Surrogate-model predictions

Compound, Method, Remark, Work of interfacial separation [J/m²]
cadmium oxide (100)/cesium hexachloroplatinate (100) interface, ML-estimated r²SCAN+rVV10, -, 0.2
Fm-3m GeTe(111) on I4/mmm Sr4P2O(101), ML-estimated r²SCAN+rVV10, -, 1
Cmcm ScGe2(010) on P4/nmm BaHCl(001), ML-estimated r²SCAN+rVV10, this method failed a lab check: work of separation, 0.4
ZrNi3 (10-11)/YbIn (100) interface, ML-estimated r²SCAN+rVV10, -, 3.5